Estimates for ideal, clean interfaces

According to surrogate r²SCAN+rVV10, I4/mcm Ta2Ni(211) on P-3m1 MgBr2(0001) (remark: this method failed a lab check: work of separation) has a work of separation of 0.4 J/m².
At the surrogate r²SCAN+rVV10 level, Al(001) on MgWO4(010) (wolframite structure) (remark: this method failed a lab check: a work of adhesion's change between two substrates) shows a work of separation of 0.7 J/m².
At the surrogate r²SCAN+rVV10 level, P-3m1 PdTe2(0001) on P42/mnm MgF2(101) (remark: this method failed a lab check: work of separation) shows a work of separation of 0.2 J/m².
According to surrogate r²SCAN+rVV10, the I4/mmm TiAl3 (001)/Pmn21 Cu2MgSiS4 (010) interface (remark: this method failed a lab check: work of separation) has a work of separation of 1.5 J/m².